Machine-learning estimates, not calculations

Compound & Method & Remark & Work of separation [J m-2] \\
\hline
LiPd (0001) (P6̄m2) deposited on Fe₃Al₂Si₄ (010) (Cmcm) & estimated r2SCAN+rVV10 & - & 3.3 \\
V₃Ge (110) (Pm3̄n) deposited on BaTiO₃ (110) (P4mm) & estimated r2SCAN+rVV10 & this method failed a lab check: work of separation & 2.57 \\
Ca (001) deposited on BeAl₂O₄ (100) & estimated r2SCAN+rVV10 & this method failed a lab check: a work of adhesion's change between two substrates & 1.81 \\
La (100) (Fm3̄m) deposited on VB (111) (Cmcm) & estimated r2SCAN+rVV10 & - & 3.01 \\
P63/mmc Er(0001) on C2/c CaAl4O7(100) & estimated r2SCAN+rVV10 & this method failed a lab check: work of separation & 1.74 \\
P63/mmc Cd(0001) on Pm-3m SrHg(110) & estimated r2SCAN+rVV10 & - & 1.28 \\
Fm-3m NiSi2(111) on P6222 NbGe2(10-10) & estimated r2SCAN+rVV10 & - & 2.44 \\
FeRh (100) (Pm3̄m) deposited on Ni₃Ge (110) (Pm3̄m) & estimated r2SCAN+rVV10 & - & 4.46 \\
Mo₃Ge (100) (Pm3̄n) deposited on TiSi₂ (010) (Cmcm) & estimated r2SCAN+rVV10 & - & 4.63 \\
ZrW₂ (111) (Fd3̄m) deposited on SrAl₄O₇ (100) (C2/c) & estimated r2SCAN+rVV10 & this method failed a lab check: work of separation & 1.85 \\
Fd-3m Pd13Te3(100) on R-3m AgInO2(01-12) & estimated r2SCAN+rVV10 & this method failed a lab check: work of separation & 1.48 \\
R-3m LaSb5O12(10-14) on Fm-3m Cs2SnCl6(110) & estimated r2SCAN+rVV10 & - & 0.35 \\
HfH₂ (101) (I4/mmm) deposited on PtCoO₂ (011̄2) (R3̄m) & estimated r2SCAN+rVV10 & - & 2.98 \\
MoTe₂ (001) (P2₁/m) deposited on ZrRh₃ (110) (Pm3̄m) & estimated r2SCAN+rVV10 & - & 1.85 \\
Ce (111) deposited on C-ended WC (0001) & estimated r2SCAN+rVV10 & this method has passed no lab check, and failed one on pairs that react & 6.2 \\
Pm-3n Mo3Si(110) on I4/mcm Zr2Si(211) & estimated r2SCAN+rVV10 & - & 4.17 \\